Machine-learning estimates, not calculations

A complex of substitutional W on the Hf site and an interstitial C atom at nearest-neighbour separation in ferroelectric orthorhombic HfO2 was studied in ML-HSE06, where its binding energy at E_F = the host's own trapped hole's level equals -1.08 eV.
Within estimated HSE06, a complex of one As atom in place of a host N atom and Ta at a site normally held by Al at nearest-neighbour separation in wurtzite AlN (remark: shallow levels aren't counted) is found to have a transition level above valence band (+2/+1) of 3.43 eV.
A nearest-neighbor pair of an extra, interstitial K atom and an extra, interstitial Cu atom in monoclinic ZrO2 was studied in surrogate HSE06 (remark: shallow levels aren't counted), where its transition level above valence band (+3/+2) equals 2.12 eV.
One Sc atom in place of a host Ge atom adjacent to a vacancy left by a missing O atom in α-quartz GeO2 in P3121 was studied in surrogate HSE06, where its charge-neutral pair binding energy equals 1.95 eV.
Within estimated HSE06, Pd on Si's site next to interstitial Fe in diamond cubic Si in Fd-3m (remark: shallow levels aren't counted) is found to have a 0/-1 charge-state transition energy above the VBM of 0.95 eV.
Within ML-predicted HSE06, the Li-on-C substitution paired with P on the C sublattice at nearest-neighbour distance in 4H-SiC is found to have a complex binding energy, Li_C(+2) + P_C(+1) → Li_C–P_C(+3) of -0.41 eV.
Na on the Ga sublattice paired with one F atom in an interstitial position at nearest-neighbour distance in β-Ga2O3 was studied in surrogate HSE06, where its complex binding energy for total charge 0 equals 1.45 eV.
The nearest-neighbour configuration of one S atom in place of a host O atom and Ge occupying one Y site in bixbyite Y2O3 was studied in surrogate HSE06 (remark: shallow levels aren't counted), where its +1/-1 thermodynamic level below the CBM equals 1.86 eV.
Within surrogate HSE06, the C_Si-S_N complex in β-Si3N4 is found to have an energy lowering upon pairing, C_Si(0) + S_N(+1) → C_Si–S_N(+1) of 1.84 eV.
Within ML-estimated HSE06, diffusing Al interstitials carrying total charge +3 in InP (zinc-blende) is found to have a long-range migration barrier of 1.51 eV.
Interstitial H in charge state -1 in LiTaO3 in R3c (rhombohedral) was studied in surrogate r2SCAN, where its kinetic barrier to long-range diffusion equals 0.75 eV.
Within ML-estimated HSE06, Sc on B's site next to interstitial H in h-BN is found to have a binding energy of the neutral pair of 1.73 eV.
One Sr atom in place of a host Si atom directly beside the H_i defect in α-quartz SiO2 was studied in surrogate HSE06, where its fixed-charge binding energy (q = 0) equals 2.88 eV.
Within ML-estimated HSE06, Mg on Hf's site next to Zr on Si's site in hafnon, HfSiO4 is found to have a binding energy of the neutral pair of 0.65 eV.
Ag migration by the vacancy mechanism in TiSi2 in Fddd (C54, on Si's site, paired with a vacancy of Si) was studied in estimated r2SCAN, where its migration energy equals 1.32 eV.
Within ML-predicted HSE06, Si on As's site next to Ti on B's site in cubic BAs in F-43m is found to have a fixed-charge binding energy for Si_As(-1) + Ti_B(0) → Si_As–Ti_B(-1) of 0.03 eV.